# Output of a DFT surrogate for possibly hypothetical materials (not first-principles results)

## NbInMoF11 (#160)
ML-r2SCAN results
high-frequency dielectric constant: 2.4

## Mg6AuO5 (#10)
ML-r2SCAN results
Drude plasma frequency: 3.6 eV

## La0.86Si0.14Ox glass
ML-r²SCAN+rVV10 results
remark: a learned potential made the glass
dens.: 5.9 g cm⁻³

## Al0.57Si0.35B0.08O1.68 glass
ML-r²SCAN+rVV10 results
remark: a learned potential made the glass
Young's modulus: 99 GPa

## SrLa2SnO6 (#146)
ML-HSE06 results
high-frequency dielectric constant: 3.8

## CoVO4 (C2/c)
ML-PBEsol results
E_f: -1.8 eV/atom

## AsSeH (R3m)
ML-HSE06+D3 results
high-frequency dielectric constant: 7.9

## glassy Fe0.45Hf0.31B0.17Zr0.07
ML-r2SCAN results
remark: a learned potential made the glass
dens.: 10.3 g cm⁻³

## Cu6TeSe2 (#15)
ML-r²SCAN+rVV10 results
shear modulus μ: 19 GPa

## Pb3GeO5 (P21)
ML-r²SCAN+U results
remark: without LO-TO splitting
highest optical phonon frequency at Γ: 747 cm-1

## RuPd7 (#225)
ML-r2SCAN results
Drude plasma frequency: 5.0 eV

## NiP2O7 (#5)
ML-HSE06 results
high-frequency dielectric constant: 5.4

## Sr2Au3CuSi4 (#115)
ML-r2SCAN results
E_f: -0.5 eV/atom

## Mg4Si10O23F2 (#1)
ML-r2SCAN results
high-frequency dielectric constant: 2.2

## Ge3ZrN4 (R-3m), (01-18) surface
an ML model of the study of adsorption in HSE06+D4 (starting from r²SCAN's structures) results
E_ads(H) from HSE06+D4: -0.7 eV

## Ba2Y2O5 (#12), for T = 300 K
ML-r2SCAN results
isotopically pure lattice thermal conductivity: 5 W/m-K